{"compound": "Ba2Ra4Ru3S15", "space_group": "Pnma", "method": "ML-HSE", "ε_inf": 6.32}
{"compound": "ordered MgSi0.5Ge1.5Bi2", "space_group": "P3", "method": "ML-r2SCAN+rVV10", "Drude plasma energy ħΩ_p [eV]": 2.18}
{"compound": "Ba3WO6", "space_group": "R-3", "system": "Nb on W's site", "method": "ML-DD-RSH-CAM", "remark": "further charges may be stable", "(0/-) level relative to the valence band maximum [eV]": 2.30}
{"compound": "a-SiO2/a-HfO2 (oxide layer: 75% In + 25% Y)", "method": "ML-r²SCAN", "remark": "a learned potential made the glass; this method failed a lab check; the HfO2 is largely crystalline", "Vth shift [V]": -0.210}